Learned estimates of DFT results for possibly hypothetical materials (not first-principles results):

NaB3 (space group P4/mbm, no. 127), substitutional Be on the B site | an ML model of the study of a defect (r2SCAN, against HSE06's band edges) (remark: further charges may be stable) | defect formation enthalpy at mid-gap EF under the growth conditions most favourable to the defect 1.10 eV
Na3Pb2US6 (space group C2/m), S on U's site, in the growth that favours it most | ML-r2SCAN with HSE06 band edges (remark: further charges may be stable) | ΔHf (EF = E_VBM + Eg/2) 2.26 eV
ZnIn2GeN4 (space group I-42m, no. 121), substitutional Li on the Zn site | an ML model of the study of a defect (r2SCAN, against HSE06's band edges, with one trapped carrier's self-interaction removed) (remark: further charges may be stable) | defect formation enthalpy at mid-gap EF under the growth conditions most favourable to the defect 1.68 eV
KScSe2 (space group P63/mmc, no. 194), substitutional N on the K site, at the chemical potential limit most favorable to the defect | ML-r2SCAN+rVV10 with HSE06 band edges (remark: further charges may be stable) | ΔHf (EF = E_VBM + Eg/2) 2.55 eV
gallium mononitride (GaN) (space group P63mc, no. 186), substitutional Rh on the Ga site, at the chemical potential limit most favorable to the defect | ML-r2SCAN with HSE06 band edges (remark: further charges may be stable) | ΔHf (EF = E_VBM + Eg/2) 5.68 eV
GaAl3O6 (space group P-1), Si on Al's site, in the growth that favours it most | ML-r2SCAN with HSE06 band edges (remark: further charges may be stable) | ΔHf (EF = E_VBM + Eg/2) -0.24 eV
dibismuth triselenide (Bi2Se3) (space group Pnma, no. 62), substitutional As on the Se site | an ML model of the study of a defect (r2SCAN+rVV10, against HSE06's band edges) (remark: further charges may be stable) | defect formation enthalpy at mid-gap EF under the growth conditions most favourable to the defect 0.69 eV
CaTa4O11 (space group P6322, no. 182), H at an interstitial site | an ML model of the study of a defect (r2SCAN, against HSE06's band edges, with one trapped carrier's self-interaction removed) (remark: further charges may be stable) | defect formation enthalpy at mid-gap EF under the growth conditions most favourable to the defect 0.21 eV